Output of a DFT surrogate for materials that may not exist (not first-principles results):

B-Ge-Si-O glass (cation ratio B:Ge:Si = 38:34:28) / ML-r2SCAN+rVV10 (remark: a learned potential made the glass) / mean bond length ⟨d⟩: 1.58 Å